# Values estimated by a neural network for possibly hypothetical materials (not simulated directly)

Formula & Theory & Remark & Hole barrier from the first layer into the second [eV] \\
\hline
interface of Sr₀.₅Ca₀.₅Zr₀.₇₅Ti₀.₂₅O₃ with NaNb₀.₇₅Sb₀.₂₅O₃ on K₀.₅Ag₀.₅NbO₃(001) & an ML model of a dielectric-dependent hybrid + SOC & this method failed a lab check & -0.18 \\
interface of BaSnO₃ with LaInO₃ on BaSn₀.₅Ge₀.₅O₃(001) & an ML model of a dielectric-dependent hybrid + SOC & this method failed a lab check & -0.72 \\
β-Al1.25Ga0.75O3/β-Al0.5In0.25Ga1.25O3 on β-Al0.25Ga1.75O3(−201) & an ML model of a dielectric-dependent hybrid + SOC & this method failed a lab check & -0.44 \\
interface of AlInO₃ with AgTaO₃ on KTaO₃(001) & an ML model of a dielectric-dependent hybrid + SOC & this method failed a lab check & -0.70 \\
β-Al1.5In0.25Ga0.25O3/β-Al1.25In0.5Ga0.25O3 on β-Al0.25In0.25Ga1.5O3(010) & an ML model of a dielectric-dependent hybrid + SOC & this method failed a lab check & -0.04 \\
Ba0.5Sr0.5Zr0.5Sn0.5O3/Ba0.5Pb0.5Zr0.5Hf0.5O3 on Ba0.5Pb0.5Zr0.5Ti0.5O3(001) & an ML model of a dielectric-dependent hybrid + SOC & this method failed a lab check & -1.02 \\
interface of Sr₀.₅Ca₀.₅SnO₃ with SrZr₀.₇₅Hf₀.₂₅O₃ on GdScO₃(001) & an ML model of a dielectric-dependent hybrid + SOC & this method failed a lab check & -0.25 \\
interface of β-Al₁.₅In₀.₅O₃ with β-Al₀.₅In₀.₅GaO₃ on β-AlIn₀.₅Ga₀.₅O₃(−201) & an ML model of a dielectric-dependent hybrid + SOC & this method failed a lab check & -0.47 \\
interface of Sr₀.₅Pb₀.₅SnO₃ with YInO₃ on SrSnO₃(001) & an ML model of a dielectric-dependent hybrid + SOC & this method failed a lab check & 0.32 \\
interface of LaScO₃ with BaTiO₃ on SrSnO₃(001) & an ML model of a dielectric-dependent hybrid + SOC & this method failed a lab check & -0.30 \\
interface of Ba₀.₅Ca₀.₅HfO₃ with NaSbO₃ on NaNbO₃(001) & an ML model of a dielectric-dependent hybrid + SOC & this method failed a lab check & 0.61 \\
interface of β-Al₁.₂₅Ga₀.₇₅O₃ with β-Ga₂O₃ on β-Al₀.₇₅In₀.₅Ga₀.₇₅O₃(−201) & an ML model of a dielectric-dependent hybrid + SOC & this method failed a lab check & -0.24 \\